formula  space group  case  functional  surface formation energy [J/m^2]
NaZnBS3(010) slab  Cc  -  ML-r²SCAN  0.33
CaAu6(20-1) slab  C2/c  -  ML-r²SCAN  0.89
RbNH2MoO3(010) slab  Pbcm  -  ML-r²SCAN  0.21
Pd2AuAg(102) slab  P4/mmm  -  ML-r2SCAN+rVV10  1.56
Ba2SmReO6(110) slab  Fm-3m  -  ML-r²SCAN  1.18
RbZr2N3(0001) slab  P-3m1  -  ML-r²SCAN  0.76
Sn3O2(111) slab  P2/m  -  ML-r2SCAN+U+rVV10  0.49
MgGaO(BO3)  Pnma  (110) surface  ML-r²SCAN  1.08
ThOBr  R-3m  (10-10) surface  ML-r2SCAN+rVV10  0.67
Tl2SnTeSe4  I4/mcm  (101) surface  ML-r2SCAN+rVV10  0.33
TaVIr3Pt10(10-10) slab  P-3m1  -  ML-GGA-PBEsol  2.29
SiAs4O8  F-43m  (210) surface  ML-r2SCAN+rVV10  0.30
WAl9Sn2  P-3m1  (10-11) surface  ML-r²SCAN  0.85
Pt3Al4Si(10-14) slab  R3m  -  ML-r²SCAN  1.41
AuSb(11-21) slab  P63/mmc  -  ML-GGA-PBEsol  0.58
ScPtY(100) slab  F-43m  -  ML-r²SCAN  1.20
Y9Mg21Si28NiGe3(001) slab  P1  -  ML-r²SCAN  0.89
YZn11Si(001) slab  C2/m  -  ML-r²SCAN  0.98
BaAc2La2Si3O13(001) slab  Pmm2  -  ML-r²SCAN  0.95
Ca2GeSe4(010) slab  Pnma  -  ML-r2SCAN+rVV10  0.66
Ir4AlB3(112) slab  Pmmm  -  ML-r²SCAN  1.55
Y5S7(100) slab  C2/m  -  ML-r2SCAN+rVV10  0.96
V4Pd2N5(131) slab  C2/m  -  ML-r²SCAN  1.11
Cs2KBiBr4Cl2(01-15) slab  R-3m  -  ML-r2SCAN+rVV10  0.21
Ba3CaZn2  P3  (0001) surface  ML-r²SCAN  0.36
BaZrAs  P63/mmc  (10-11) surface  ML-r²SCAN  0.56
Ru3Te5(001) slab  Cm  -  ML-r2SCAN+rVV10  0.75
silicon(IV) sulfide (SiS2)  I-42d  (110) surface  ML-r2SCAN+rVV10  0.79
Ba4HfBO3N(001) slab  P4/nmm  -  ML-DFT-LDA  0.31
Ag2Zn8Al(20-3) slab  C2/m  -  ML-r²SCAN  0.77
Mg2CrBr6(130) slab  C2/m  -  ML-r2SCAN+U  0.14
K2CdTiO4(121) slab  Pca21  -  ML-r2SCAN+rVV10  0.72